Surrogate-model predictions for possibly hypothetical materials.

When V7ZnFe14Au intermetallic (Cmmm) is calculated with ML-r2SCAN, the mean sound speed is 3.33 km s⁻¹.

When Sr2CdCu12Sn intermetallic (I4/mmm) is calculated with ML-r2SCAN, the mean sound speed is 2.33 km s⁻¹.

When Ti3Hg2Zn4 intermetallic (Cmmm) is calculated with ML-r2SCAN, the mean sound speed is 2.57 km s⁻¹.

We ran ML-r2SCAN+U on Ca5Mn6V5Se12O43 (P2) and found that its mean sound speed is 2.88 km s⁻¹.

When ZrRuIr2 intermetallic (Immm) is calculated with ML-r2SCAN, the mean sound speed is 3.27 km s⁻¹.

We ran ML-r2SCAN on ZnCr2CoIr2Rh2 (Pm) and found that its mean sound speed is 3.17 km s⁻¹.

When palladium aluminum chromium telluride (PdAlCrTe6) (Cm) is calculated with ML-r2SCAN, the mean sound speed is 1.70 km s⁻¹.

We ran ML-r2SCAN on Zn2Ge2SbP3 (C2) and found that its mean sound speed is 3.56 km s⁻¹.

We ran ML-r2SCAN on Ga12Fe9Ru2Rh8 intermetallic (Amm2) and found that its mean sound speed is 3.16 km s⁻¹.

When potassium barium vanadium sulfide (K4BaV2S8) (Ibam) is calculated with ML-r2SCAN+rVV10, the mean sound speed is 2.45 km s⁻¹.

When TaNi2B2C (I4/mmm) is calculated with ML-r2SCAN, the mean sound speed is 3.92 km s⁻¹.

We ran ML-r2SCAN on MgInSi2Ag5 (P3) and found that its mean sound speed is 2.04 km s⁻¹.

We ran ML-r2SCAN on O2Al2Sn (C2/c) and found that its mean sound speed is 3.42 km s⁻¹.

We ran ML-r2SCAN on Sc21Tl8Pd4Au3 (P4/nbm) and found that its mean sound speed is 2.56 km s⁻¹.

We ran ML-r2SCAN+rVV10 on C4H8AgTaF2S (P212121) and found that its mean sound speed is 1.67 km s⁻¹.

When gallium titanium nitride (GaTi3N2) (P6_3/mmc) is calculated with ML-r2SCAN, the mean sound speed is 5.38 km s⁻¹.

We ran ML-r2SCAN on Y3Cu20Ag4Sn2 intermetallic (I4/mmm) and found that its mean sound speed is 2.49 km s⁻¹.

When La4PtIn3 intermetallic (P4/mmm) is calculated with ML-r2SCAN, the mean sound speed is 1.75 km s⁻¹.

When ZrMnGa14Si2Ge2 (I4/mmm) is calculated with ML-r2SCAN, the mean sound speed is 2.67 km s⁻¹.

When HfCuZn2 (Cmcm) is calculated with ML-r2SCAN, the mean sound speed is 2.72 km s⁻¹.

We ran ML-r2SCAN on Sr4CaThAl9Ga9 (R3) and found that its mean sound speed is 3.00 km s⁻¹.

We ran ML-r2SCAN on Hf5MnNb2GaSb5 (I4/mcm) and found that its mean sound speed is 2.91 km s⁻¹.

We ran ML-r2SCAN+rVV10 on Al2Bi3As2Br3O9 (Fdd2) and found that its mean sound speed is 2.20 km s⁻¹.

We ran ML-r2SCAN on zirconium palladium silicide (ZrPdSi4) (Pmma) and found that its mean sound speed is 4.16 km s⁻¹.